# A fitted model's guesses (not first-principles results)

We ran ML-r2SCAN+rVV10 on KLiMgSiS4 in Pca21 and found that its hole mass is 2.4 m_e. We ran ML-r2SCAN+U+rVV10 on K2MoBrCl5 in I4mm and found that its hole mass is 2.7 m_e. We ran ML-r2SCAN+U on CeTiO3Br in C2/m and found that its hole mass is 48 m_e. We ran ML-r2SCAN on RhNp3MgKO12 in #167 and found that its hole mass is 9 m_e. When Sn2Ti2Se9S9 in #44 is calculated with ML-r2SCAN+rVV10, the hole mass is 1.8 m_e. When RhGa4V6AlO24 in #82 is calculated with ML-HSE06, the hole mass is 12 m_e. We ran ML-r2SCAN on NaInC2O6 in #148 and found that its hole mass is 5 m_e. We ran ML-HSE06 with spin-orbit coupling where it matters, averaged at 300 K, over all directions on Hg2BaAs2 in #141 and found that its mean hole mass in HSE06 is 0.5 mₑ. We ran ML-r2SCAN+rVV10 on CeBr3F in #12 and found that its hole mass is 1.9 m_e. We ran ML-r2SCAN+rVV10 on C8H9NO6 in #2 and found that its hole mass is 9 m_e. We ran ML-r2SCAN+rVV10 on double perovskite ScCa2SbO6 and found that its hole mass is 4 m_e. When Ge3H13Cl2N3OPt in #15 is calculated with ML-r2SCAN+rVV10, the hole mass is 3.1 m_e. When GaCsAsH in #156 is calculated with ML-r2SCAN, the hole mass is 0.6 m_e. We ran ML-r2SCAN+rVV10 on RbKNaBP2 in C2/m and found that its hole mass is 1.7 m_e. When AlNaKP2 in #63 is calculated with ML-r2SCAN+rVV10, the hole mass is 1.0 m_e. When Pt4Zn3Ge3O12S in #2 is calculated with ML-r2SCAN+U, the hole mass is 2.8 m_e. We ran ML-r2SCAN+rVV10 on ScHfC2N5 in Cmcm and found that its hole mass is 1.0 m_e. When FeFr2F5 in #123 is calculated with ML-r2SCAN+U, the hole mass is 7 m_e. When TiMnLi2O4 in #7 is calculated with ML-r2SCAN+U, the hole mass is 17 m_e. When FeZn2MnSO3 in #11 is calculated with ML-r2SCAN, the hole mass is 5 m_e. We ran ML-r2SCAN on NaLaO5S in #14 and found that its hole mass is 5 m_e. We ran ML-r2SCAN on Sr2Pd(OH)6 in P21/c and found that its hole mass is 10 m_e. When Ru4HgBeLa2Br8 in #148 is calculated with ML-r2SCAN+rVV10, the hole mass is 4 m_e. When TiGaLaBaO6 in #216 is calculated with ML-r2SCAN, the hole mass is 1.8 m_e. We ran ML-r2SCAN on Sc4Pu4AcRa3O24 in #2 and found that its hole mass is 11 m_e. When Na2ZrTeO6 in R-3 is calculated with ML-r2SCAN, the hole mass is 3.1 m_e. We ran ML-r2SCAN+rVV10 on KNaNb2Te4 in P-3m1 and found that its hole mass is 0.9 m_e. We ran ML-r2SCAN+rVV10 on Cs7SbTe2 in #71 and found that its hole mass is 2.2 m_e. We ran ML-r2SCAN+rVV10 on Ga2NbLi2CsS10 in #2 and found that its hole mass is 4 m_e. When Mg4ZrGa3B14C6N13 in C222 is calculated with ML-r2SCAN, the hole mass is 0.8 m_e. When C17H20N2O in P1 is calculated with ML-r2SCAN+rVV10, the hole mass is 10 m_e. When CuLiF6 in #8 is calculated with ML-r2SCAN, the hole mass is 5 m_e.